Estimates, from a fitted model

Columns: ML-estimated refractive index n; ML-estimated formation enthalpy [eV/atom]; ML-estimated bulk modulus [gigapascals]; ML-estimated band gap [electronvolts]
Na2Ca2Ta2Nb2O13 is 2.11 -3.0 116 3.68
Li2Mn(CO3)2 is 1.67 -2.0 79 5.11
Rb3LuCu3Cl12 is 1.68 -1.6 15.7 2.24
Mn2H8Se3N2O12 is 1.71 -1.0 37.1 3.71
Tl3Sb0.94Bi0.06Se3 is 3.65 -0.35 19.6 1.24
Pt4Zn8Sr17Yb16O57 is 1.99 -3.0 135 3.33
Ce0.9La0.1O1.935 is 2.36 -3.8 195 3.19
K8Cu3PdF16 is 1.44 -2.5 36.1 2.92
Zr3IO4F3 is 2.01 -3.5 59 3.55
LiPrO2 is 2.03 -3.1 109 4.83
ordered Ti0.4Hf0.6PbO3 is 2.48 -2.6 103 3.62
MnEu2H4S2O12 is 1.76 -2.0 64 2.79
Li2Ca2S3O12 is 1.56 -2.3 50.0 8.00
K2Cd2Se3O12 is 1.65 -1.3 34.8 4.19
Ba7Fe5.52Ca0.48ZnF34 (space group C2/m) is 1.53 -3.3 52 3.74
Co2AlSbO6 is 2.01 -2.0 198 2.74